ML-r2SCAN+rVV10 predicts that monoclinic S$_{10}$SnSr$_{3}$Tm$_{4}$ (Cc) has an isotope-pure κ$_{ph}$ at T = 300 K, averaged over directions (BTE, r2SCAN) of 1.11 W/m-K.

ML-DFT-r2SCAN predicts that cubic Nb$_{4}$Ni$_{3}$Se$_{13}$W (P$\bar{4}$3m) (T = 300 K) has a κ$_{L}$ (isotopically pure) of 5.4 W/m-K.

ML-r2SCAN+D4 gives InIrSe3 (C2) an isotope-pure κ$_{ph}$ at T = 300 K, averaged over directions (BTE, r2SCAN) of 5.4 W/m-K.

ML-DFT-r2SCAN predicts that rhombohedral Cd$_{7}$Ga$_{7}$NaO$_{20}$Ti (R3m) has an isotope-pure κ$_{ph}$ at T = 300 K, averaged over directions (BTE, r2SCAN) of 3.9 W/m-K.

ML-DFT-r2SCAN gives orthorhombic B$_{2}$GaN$_{3}$ (Imm2) (temperature: 300) an isotope-pure κ$_{ph}$ at T = 300 K, averaged over directions (BTE, r2SCAN) of 99 W/m-K.

ML-DFT-r2SCAN gives tetragonal La$_{2}$O$_{12}$W$_{3}$ (P$\bar{4}$2$_{1}$m) (temperature: 300) an isotope-pure κ$_{ph}$ at T = 300 K, averaged over directions (BTE, r2SCAN) of 1.17 W/m-K.

ML-DFT-r2SCAN predicts that orthorhombic FrK$_{2}$Sb (Cmmm) has an isotope-pure κ$_{ph}$ at T = 300 K, averaged over directions (BTE, r2SCAN) of 0.47 W/m-K.

ML-r2SCAN+rVV10 gives RaHfPtSe5 (Pnma) (at 300 K) a κ$_{L}$ (isotopically pure) of 1.59 W/m-K.

ML-DFT-r2SCAN gives orthorhombic CaKO$_{5}$Re (Cmcm) an isotope-pure κ$_{ph}$ at T = 300 K, averaged over directions (BTE, r2SCAN) of 1.72 W/m-K.

ML-DFT-r2SCAN gives monoclinic La$_{2}$O$_{7}$Si$_{2}$ (P2$_{1}$/c) (T = 300 K) a κ$_{L}$ (isotopically pure) of 1.44 W/m-K.

ML-DFT-r2SCAN predicts that Na3Sr6Sc3TaF29 (P21/c) (at 300 K) has a κ$_{L}$ (isotopically pure) of 1.04 W/m-K.

ML-DFT-r2SCAN predicts that SrTm2O4 (Cm) (at 300 K) has a κ$_{L}$ (isotopically pure) of 5.9 W/m-K.

ML-DFT-r2SCAN gives monoclinic BaO$_{10}$Sc$_{2}$Si$_{3}$ (P2$_{1}$/m) an isotope-pure κ$_{ph}$ at T = 300 K, averaged over directions (BTE, r2SCAN) of 4.4 W/m-K.

ML-DFT-r2SCAN gives La3AgSnS7 (P63) (at 300 K) a κ$_{L}$ (isotopically pure) of 1.62 W/m-K.

ML-DFT-r2SCAN gives Cu2Sn2Si3P6 (I-42m) (temperature: 300) an isotope-pure κ$_{ph}$ at T = 300 K, averaged over directions (BTE, r2SCAN) of 4.5 W/m-K.

ML-DFT-r2SCAN predicts that hexagonal ErKO$_{2}$ (P6$_{3}$/mmc) has an isotope-pure κ$_{ph}$ at T = 300 K, averaged over directions (BTE, r2SCAN) of 9.9 W/m-K.

ML-r2SCAN+rVV10 gives tetragonal RbScTe$_{4}$ (P4/nbm) an isotope-pure κ$_{ph}$ at T = 300 K, averaged over directions (BTE, r2SCAN) of 1.23 W/m-K.

ML-r2SCAN+rVV10 predicts that RbTlSnS3 (Cmcm) (at 300 K) has a κ$_{L}$ (isotopically pure) of 0.67 W/m-K.

ML-r2SCAN+U predicts that orthorhombic Ca$_{2}$FeO$_{5}$Pm (Ima2) (T = 300 K) has a κ$_{L}$ (isotopically pure) of 2.15 W/m-K.

ML-DFT-r2SCAN gives orthorhombic BaLa$_{2}$S$_{4}$ (Pnma) (T = 300 K) a κ$_{L}$ (isotopically pure) of 1.81 W/m-K.

ML-DFT-r2SCAN gives ScTlCd2O5 (Imm2) (temperature: 300) an isotope-pure κ$_{ph}$ at T = 300 K, averaged over directions (BTE, r2SCAN) of 5.2 W/m-K.

ML-DFT-r2SCAN predicts that tetragonal Al$_{4}$AsP$_{3}$ (I$\bar{4}$2m) (temperature: 300) has an isotope-pure κ$_{ph}$ at T = 300 K, averaged over directions (BTE, r2SCAN) of 53 W/m-K.

ML-r2SCAN+rVV10 predicts that orthorhombic Al$_{5}$Sb$_{3}$Te$_{3}$ (I2$_{1}$2$_{1}$2$_{1}$) (T = 300 K) has a κ$_{L}$ (isotopically pure) of 9.1 W/m-K.

ML-DFT-r2SCAN gives TbY3O6 (Ia-3) (at 300 K) a κ$_{L}$ (isotopically pure) of 11.2 W/m-K.